{"formula": "Cd4TeSe2S", "sg": "I-42m, tetragonal", "case": "Sn_Cd defect", "xc": "ML-HSE06", "remark": "further charges may be stable", "transition level above valence band (+1/0) [eV]": 1.29}
{"formula": "CrMoSe2S2", "sg": "Pmc2_1, orthorhombic", "xc": "ML-r2SCAN+rVV10", "bulk modulus [GPa]": 47.1}
{"formula": "Fm-3m lead (110) on a P6_3/mmc scandium oxysulfide (0001) substrate", "xc": "ML-r2SCAN+rVV10 with HSE06 band edges", "remark": "this method failed a lab check", "electron barrier [eV]": 0.82}
{"formula": "I-42m Ag2BaGeS4 (100)/R-3m Ba2NF (0001)", "xc": "ML-r2SCAN+rVV10", "remark": "this method failed a lab check", "work of separation [J/m²]": 0.74}
{"formula": "CuAu (101) in contact with β-silicon nitride-type silicon nitride (0001)", "xc": "ML-r2SCAN+rVV10", "remark": "this method failed a lab check", "work of separation [J/m²]": 1.43}
{"formula": "(2 3 1)-oriented Ta2Ti3Al3 surface", "sg": "Ibam, orthorhombic", "xc": "ML-r2SCAN", "surface energy [J/m2]": 2.21}
{"formula": "(1 0 0)-oriented NaCs4In5Se10 surface", "sg": "I4/mcm, tetragonal", "xc": "ML-r2SCAN+rVV10", "ionization energy [eV]": 5.45}
{"formula": "bilayer MnSb2S4", "xc": "ML-r2SCAN+rVV10", "remark": "this method failed a lab check", "work of separation [J/m²]": 0.329}